Estimates, from a fitted model

For each compound: ML-estimated unit-cell parameter c [Å]; ML-estimated average volume per atom [Å³]; ML-estimated Young's modulus [GPa]; ML-estimated formation energy [eV/atom]
Hf4Si3 (P6/mmm, no. 191): 4.544 17.62 240 -0.9
Ce3Mn2C6 (P6_3/m, no. 176): 6.31 13.90 160 -0.42
CaFe2Ge2 (I4/mmm): 11.18 17.16 110 -0.35
Co2TeO6 (P4_2/mnm, no. 136): 7.39 9.98 270 -1.2
InGaNi (P-62m, no. 189): 4.024 16.50 120 -0.29
Cu2GeS4 (I-42m): 11.51 18.96 58 -0.36
Er0.15Gd0.85S2Tl (R-3m): 23.63 26.1 64 -1.6
Sc3GaO (R-3c, no. 167): 10.20 16.52 170 -1.7
Zr5SiF3 (P6_3/mcm, no. 193): 6.10 16.32 170 -2.0
Gd0.6Er0.4VO4 (I4_1/amd, no. 141): 6.28 13.55 130 -3.2
PrB2Rh1.97Ni0.03C (I4/mmm, no. 139): 10.69 12.63 170 -0.59
Al3Ru (P6_3mc, no. 186): 8.40 15.34 190 -0.52
YFe5.7Al6.3 (I4/mmm, no. 139): 6.11 14.23 200 -0.36
PSb2Be (P4/nmm, no. 129): 9.62 22.1 80 -0.09
PrNiO4 (I41/amd): 6.78 12.56 130 -2.1
Sr3Ga2P6H6O18 (R-3, no. 148): 12.37 12.36 66 -2.3
Cs2SbTe6 (I41/amd): 12.34 40.2 23 -0.53
SmZr6I12 (R-3, no. 148): 16.93 33.2 39 -1.2
Sr3Co1.77Ir0.23O6 (R-3c, no. 167): 14.00 13.43 130 -2.3
EuNi2Sb2 (P4/nmm): 10.35 19.94 90 -0.66
Ba3Lu1.5Y0.5O5H2 (I4/mmm, no. 139): 20.80 16.67 110 -2.8
GdCo3Pd2 (P6/mmm, no. 191): 4.324 15.34 150 -0.33
BiBr0.86Cl0.14O (P4/nmm, no. 129): 8.63 20.5 58 -1.2
Cu2TeP2 (P-3m1, no. 164): 9.56 18.75 90 -0.16